Surrogate-model predictions

Task: estimate the estimated HSE06 result for a nearest-neighbor pair of yttrium substituting for hafnium and substitutional indium on the hafnium sublattice in HfO2 (space group Pca21).
Answer: binding energy (positive if they attract) (Fermi level at mid-gap) -0.14 eV

Task: estimate the surrogate HSE06 result for the C_Si-Sb_C pair in 4H-SiC (space group P63mc).
Answer: pair binding energy for a Fermi level at the valence band's top 1.88 eV